Approximate values from a learned model for materials that may not exist (not first-principles results)

Pb(111) on Mg2SiO4(100) (olivine structure) by ML-r2SCAN+rVV10 with HSE06 band edges => n-type SBH 3.4 eV
Ba3Ga2As4 (space group C2/c) by ML-DFT-r2SCAN => effective hole mass 0.4 mₑ
Ta(111)/ML GaSe contact by ML-r2SCAN+rVV10 with HSE06 band edges (remark: this method failed a lab check) => n-type SBH 1.8 eV
Al<sub>5</sub>Ti<sub>4</sub> (space group I4/mmm, No. 139) by ML-DFT-r2SCAN => formation energy per atom -0.4 eV atom⁻¹
ordered MgIn<sub>2.5</sub>Ga<sub>0.5</sub> (space group Cmcm, No. 63) by ML-DFT-r2SCAN => ħω_p 6.7 eV
(311) O<sub>2</sub>Ni<sub>4</sub>B<sub>3</sub> surface (space group Pmma, No. 51) by ML-DFT-r2SCAN => work function φ 5.0 eV
MoAl<sub>2</sub>O<sub>6</sub> (space group P4<sub>2</sub>/mnm, No. 136), Mg<sub>Al</sub> defect by ML-DFT-HSE06 (remark: further charges may be stable) => (0/−) charge transition level above the VBM 0.3 eV
ML MoTe<sub>2</sub>/a-AlInO<sub>3</sub> interface by ML-r2SCAN with hybrid band edges (remark: a learned potential made the glass; this method failed a lab check) => conduction band offset (insulator relative to the semiconductor) -0.3 eV